Machine-learning estimates, not calculations

Compound  Method  Remark  Result
α-CaF₂(111) deposited on trigonal BaMg₂As₂(0001)  ML-predicted r²SCAN+rVV10  -  interface separation energy 0.54 J/m2
C2/m TaSb2(20-1) on Cmcm TiSi2(010)  ML-predicted r²SCAN+rVV10  -  interface separation energy 2.11 J/m2
Zr(0001)–Y-terminated YB₂(11−21) (aluminium diboride structure) interface  ML-predicted r²SCAN+rVV10  this method has passed no lab check, and failed one on pairs that react  work of interfacial separation per unit area 2.49 J/m2
hexagonal Pt₂Ge(10-10) deposited on cubic TiW(100) [bcc (100)]  ML-predicted r²SCAN+rVV10  -  interface separation energy 5.01 J/m2
Cu3Au-type NbIr₃(111) deposited on face-centered cubic Al(111)  ML-predicted r²SCAN+rVV10  -  interface separation energy 5.14 J/m2
CoAl(110) on Bi2O3(010) (bismite structure)  ML-predicted r²SCAN+rVV10  this method failed a lab check: a work of adhesion's change between two substrates  work of interfacial separation per unit area 1.16 J/m2
orthorhombic CaZrO₃(010) deposited on orthorhombic SrSnO₃(001)  ML-predicted r²SCAN+rVV10  -  interface separation energy 1.29 J/m2
MgCu2-type YPt₂(111) deposited on tetragonal TiAl₃(001)  ML-predicted r²SCAN+rVV10  -  interface separation energy 3.94 J/m2
fcc Cu(100) deposited on trigonal Sb₂Te(0001)  ML-predicted r²SCAN+rVV10  -  interface separation energy 1.37 J/m2
Im-3m Fe(111) on I41md TaAs(001)  ML-predicted r²SCAN+rVV10  -  interface separation energy 4.85 J/m2
TaN(10-11) (P-62m) deposited on body-centered cubic Li(110)  ML-predicted r²SCAN+rVV10  -  interface separation energy 2.18 J/m2
Fm-3m GeTe(110) on Pm-3m ScF3(110)  ML-predicted r²SCAN+rVV10  -  interface separation energy 0.43 J/m2
Fd-3m LaNi2(111) on P-421c Pd4Se(100)  ML-predicted r²SCAN+rVV10  -  interface separation energy 3.71 J/m2
cubic ZrRh₃(111) deposited on CrB-type NiB(010)  ML-predicted r²SCAN+rVV10  -  interface separation energy 3.76 J/m2
P6322 BaAl2O4(0001) on Cmc21 Al4CO4(110)  ML-predicted r²SCAN+rVV10  -  interface separation energy 1.85 J/m2
trigonal La₂O₃(0001) deposited on hexagonal Si₃N₄(0001)  ML-predicted r²SCAN+rVV10  -  interface separation energy 3.2 J/m2
Fm-3m Ag(111) on Fm-3m ThP(100)  ML-predicted r²SCAN+rVV10  -  interface separation energy 1.57 J/m2
Cu3Au-type NbIr₃(111) deposited on orthorhombic FeP₂(010)  ML-predicted r²SCAN+rVV10  this method failed a lab check: work of separation  interface separation energy 4.25 J/m2
tetragonal SrGa₄(112) deposited on cubic InAs(110)  ML-predicted r²SCAN+rVV10  this method failed a lab check: work of separation  interface separation energy 1.09 J/m2
hexagonal BN(0001) deposited on tetragonal Ba₂PbO₄(001)  ML-predicted r²SCAN+rVV10  -  interface separation energy 0.4 J/m2
tetragonal NbAs(001) deposited on MAX-phase Zr₂InN(10-10)  ML-predicted r²SCAN+rVV10  -  interface separation energy 2.02 J/m2
P42/nmc Nb4O5(100) on Fd-3m Ge(110)  ML-predicted r²SCAN+rVV10  this method failed a lab check: work of separation  interface separation energy 2.56 J/m2
cubic LaSb(100) deposited on tetragonal MgF₂(100)  ML-predicted r²SCAN+rVV10  this method failed a lab check: work of separation  interface separation energy 0.73 J/m2
orthorhombic Zr₃AlN(021) deposited on B2 PrCd(100)  ML-predicted r²SCAN+rVV10  -  interface separation energy 2.48 J/m2